ML estimates for real and hypothetical materials (not first-principles results).

Calculations on a CuPd(110)/Al2SiO5(101) (andalusite type) stack with ML-r2SCAN+rVV10 (remark: this method failed a lab check) yield a work of interfacial separation per unit area of 0.85 J/m².

With ML-r2SCAN+rVV10, we obtain for Fm-3m LiI(100) on Fd-3m Ge(110), fit 2 (remark: this method failed a lab check) an interface separation energy of 0.35 J/m².

With ML-r²SCAN, we obtain for Mg3ZrGa6B2Mo3W (space group Pmmn, No. 59) a shear modulus μ of 100 GPa.

With ML-r2SCAN+rVV10 with HSE06 band edges, we obtain for an oxygen atom occupying a sulfur lattice site in SnSeS (space group P3m1, No. 156) (remark: further charges may be stable) a (0/-) CTL above the VBM of 1.99 eV.

With ML-r2SCAN with hybrid band edges, we obtain for amorphous Hf0.8Ho0.2O1.9 on GaN (remark: a learned potential made the glass; this method failed a lab check; 4f levels left out) an electron injection barrier of 1.82 eV.

Calculations on amorphous B2O3-La2O3 (molar ratio 63:37) with ML-r2SCAN with HSE06's shift (remark: a learned potential made the glass; this method failed a lab check) yield a predicted Tauc bandgap E_g of 6.42 eV.

With ML-r²SCAN, we obtain for MgPd2Al (space group Fm-3m, No. 225) an E_f of -0.83 eV/atom.

Calculations on a hydrogen interstitial in CuSCN (space group R3m, No. 160) with ML-r2SCAN with HSE06 band edges (remark: further charges may be stable) yield a (0/-) CTL above the VBM of 1.06 eV.

With ML-r2SCAN+rVV10 with HSE06 band edges, we obtain for a nitrogen atom occupying an antimony lattice site in KSb (space group P2_1/c, No. 14) (remark: further charges may be stable) a (0/-) CTL above the VBM of 1.20 eV.

Calculations on N-terminated diamond(110) contacted by LaRu2 with ML-r2SCAN with HSE06 band edges (remark: this method failed a lab check) yield a barrier height Φ_Bn of 2.70 eV.

Calculations on a β-Ga2O3/β-In0.5Al0.5GaO3 heterostructure, pseudomorphic on β-Al0.5Ga1.5O3(−201) with an ML model of a dielectric-dependent hybrid + SOC (remark: this method failed a lab check) yield a CBO (second layer relative to the first layer) of 0.04 eV.

With ML-r²SCAN, we obtain for largely disordered TcZr deposited on HfO2, with 7 O/nm² at the interface (remark: a learned potential made the glass) a work per unit area to separate the interface without relaxation of 3.61 J/m².